Output of a DFT surrogate for possibly hypothetical materials (not simulated directly)

CaFr2Br2Cl2 (I4/mmm) by ML-r2SCAN+rVV10 → valence band DOS mass 8.5 m₀
C16H15BrN2S2 (P-1) by ML-r2SCAN+rVV10 → valence band DOS mass 8.4 m₀